Predictions of a model fitted to DFT for real and hypothetical materials (not simulated directly):

* ordered Hg0.5Cd0.25Mg0.25S (space group I-42m): ML-r²SCAN largest longitudinal piezoelectric voltage constant 98 mV m/N
* Sc2Ru3Sn (space group P-3m1): ML-r²SCAN CIE L* 72.6